A fitted model's guesses for materials that may not exist (not calculations).

V5ZnFe6P13 [P-3m1]; ML-DFT-r2SCAN; shear modulus 106 GPa